Machine-learning estimates, not calculations

| compound | symmetry | case | functional | result |
|---|---|---|---|---|
| 4H-SiC | P63mc | vacancy on the Si site beside Zn replacing a Si atom | ML-predicted HSE06 | binding energy (positive if they attract) (between neutral defects) 0.94 eV |
| zircon, ZrSiO4 | - | single Cd atom replacing Zr as a nearest neighbour of B occupying one Si site | ML-estimated HSE06 | binding energy (positive if they attract) (B_Si(0) + Cd_Zr(0) → B_Si–Cd_Zr(0)) 0.93 eV |